Estimated by a model fitted to DFT

With estimated DFT-r2SCAN, we obtain for diffusion of interstitial Ta in titanium oxide TiO2 (P42/mnm) (rutile, q = +5) a migration barrier of 1.38 eV.
Calculations on diffusion of interstitial Al in hafnium oxide HfO2 (P21/c) (monoclinic, q = +1) with ML-estimated DFT-r2SCAN yield a migration barrier of 2.67 eV.
Calculations on P migration by the interstitial mechanism in SiC (P63mc) (4H, charge 0) with estimated DFT-HSE06 yield a migration barrier of 1.5 eV.